# Properties predicted by machine learning for real and hypothetical materials (not calculations)

Formula; Space group; System; Theory; Remark; Result
HgTa3; Pm-3n, cubic; -; ML-PBEsol + SOC; -; intrinsic resistivity at 300 K 103 μΩ cm
trigonal MgCl2(0001) with an orthorhombic TiSi(001) overlayer; -; -; ML-r²SCAN+rVV10 with HSE06 band edges; this method failed a lab check; n-SBH 1.4 eV
In2NiPr2ZnZr3; Amm2, orthorhombic; -; ML-r2SCAN; 4f levels left out; estimated VBM–CBM gap 0.0 eV
GeTe4Tm2; C2/m, monoclinic; (001) surface plane, from the bulk band edges; ML-HSE06; 4f levels left out; E_vac − E_VBM 5.1 eV
glassy 76.7SiO2·19.7MgO·3.6La2O3; -; -; ML-r2SCAN; a learned potential made the glass; formation energy per atom -3.0 eV atom⁻¹
Cs2Cu3Se2Te2; I-43m, cubic; neutral Vac_Se, Se-rich; ML-r²SCAN+rVV10; -; defect formation enthalpy ΔHf 1.7 eV
Be on a Ga2AsP(001) substrate; -; -; ML-r2SCAN; -; interfacial energy per unit area (γ_int) 1.6 J/m^2
Al15Fe9O32; C2/m, monoclinic; -; ML-r2SCAN; -; E_f -2.7 eV atom⁻¹